Machine-learning estimates, not calculations

Formula & Method & Remark & Result \\
\hline
VIr3 (100) covered by Zr5Si3 (10-10) & ML-predicted r2SCAN+rVV10 & - & separation work 5.7 J m⁻² \\
Cd(0001) on SnO2(101) (rutile structure) & ML-predicted r2SCAN+rVV10 & this method failed a lab check: a work of adhesion's change between two substrates & ideal work of separation (W_sep) 1.2 J m⁻² \\
Nb5Te4 (110) covered by Ir3Si4 (100) & ML-predicted r2SCAN+rVV10 & - & separation work 1.4 J m⁻² \\
R-3c InBO3(10-11) on R-3c RhF3(01-12) & ML-predicted r2SCAN+rVV10 & - & separation work 1.2 J m⁻² \\
SnF4 (001) covered by MgAl2O4 (100) & ML-predicted r2SCAN+rVV10 & - & separation work 2.2 J m⁻² \\
Ca2AsI (10-14) covered by ScB12 (110) & ML-predicted r2SCAN+rVV10 & this method failed a lab check: work of separation & separation work 1.5 J m⁻² \\
K (110) covered by LaNi2 (111) & ML-predicted r2SCAN+rVV10 & - & separation work 0.5 J m⁻² \\
P-3m1 TiTe2(0001) on Pmmn RuB2(110) & ML-predicted r2SCAN+rVV10 & - & separation work 0.9 J m⁻² \\
Cu2CdSiTe4 (110) covered by rhombohedral GeTe (11-20) & ML-predicted r2SCAN+rVV10 & - & separation work 0.6 J m⁻² \\
Pd (111) on a zinc blende-structured BN (110) substrate & ML-predicted r2SCAN+rVV10 & this method failed its lab check & ideal work of separation (W_sep) 1.8 J m⁻² \\
LuRh2 (110) covered by V2AlC (0001) & ML-predicted r2SCAN+rVV10 & - & separation work 4.8 J m⁻² \\
Pm-3m SrHg(111) on Pnna SnWO4(010) & ML-predicted r2SCAN+rVV10 & this method failed a lab check: work of separation & separation work 2.1 J m⁻² \\
LaMg3 (110) covered by Ti5Si3 (10-10) & ML-predicted r2SCAN+rVV10 & - & separation work 2.7 J m⁻² \\
cubic BN (111)B covered by rhombohedral InSe (0001) & ML-predicted r2SCAN+rVV10 & - & separation work 0.4 J m⁻² \\
WC (10-10) covered by LaRh (111) & ML-predicted r2SCAN+rVV10 & - & separation work 3.2 J m⁻² \\
Sr (10-10) covered by MoSi2 (101) & ML-predicted r2SCAN+rVV10 & - & separation work 2.1 J m⁻² \\